Machine-learning estimates, not calculations

YAg(110)/trigonal GeO<sub>2</sub>(10-10) junction / ML-r²SCAN+rVV10 (remark: this method failed a lab check: work of separation) / interface separation energy 3.58 J/m²
Cmcm SrSn(001) on Pm-3n V3Ge(110) / ML-r²SCAN+rVV10 / interface separation energy 2.19 J/m²
Cu<sub>3</sub>Al(001)/ScAl<sub>3</sub>(100) junction / ML-r²SCAN+rVV10 / interface separation energy 2.77 J/m²
Co<sub>2</sub>MnGe(110)/Fe<sub>3</sub>Al(100) junction / ML-r²SCAN+rVV10 / interface separation energy 4.42 J/m²
CdP<sub>2</sub>(100)/GdGaO<sub>3</sub>(100) junction / ML-r²SCAN+rVV10 / interface separation energy 0.93 J/m²
Ta<sub>2</sub>C(0001)/PrAlO<sub>3</sub>(11-20) junction / ML-r²SCAN+rVV10 (remark: this method failed a lab check: work of separation) / interface separation energy 2.43 J/m²
R32 Ni3Se2(11-20) on P-4m2 InGaAs2(112) [zincblende (110)] / ML-r²SCAN+rVV10 (remark: this method failed a lab check: work of separation) / interface separation energy 2.09 J/m²
Fddd TiSi2(010) on I41md TaAs(001) / ML-r²SCAN+rVV10 / interface separation energy 4.06 J/m²
RbTmO<sub>2</sub>(10-14)/TiO<sub>2</sub>(101) [I4<sub>1</sub>/amd] junction / ML-r²SCAN+rVV10 / interface separation energy 1.02 J/m²
La<sub>2</sub>BiO<sub>2</sub>(101)/CaI<sub>2</sub>(0001) junction / ML-r²SCAN+rVV10 (remark: this method failed a lab check: work of separation) / interface separation energy 0.33 J/m²
SrPd<sub>5</sub>(10-10)/Ni<sub>3</sub>Sn<sub>4</sub>(100) junction / ML-r²SCAN+rVV10 / interface separation energy 3.39 J/m²
Bi<sub>2</sub>GeTe<sub>4</sub>(0001)/cubic GeTe(111) junction / ML-r²SCAN+rVV10 / interface separation energy 0.45 J/m²
P4/nmm LaOBr(001) on P4/nmm SrHBr(001) / ML-r²SCAN+rVV10 / interface separation energy 0.51 J/m²
YIr<sub>2</sub>(111)/BeSe(110) junction / ML-r²SCAN+rVV10 (remark: this method failed a lab check: work of separation) / interface separation energy 1.72 J/m²
NbPd<sub>3</sub>(101)/BeAl<sub>2</sub>O<sub>4</sub>(010) junction / ML-r²SCAN+rVV10 (remark: this method failed a lab check: work of separation) / interface separation energy 2.25 J/m²
RuB<sub>2</sub>(001)/Cu<sub>2</sub>SnTe<sub>3</sub>(010) junction / ML-r²SCAN+rVV10 / interface separation energy 1.88 J/m²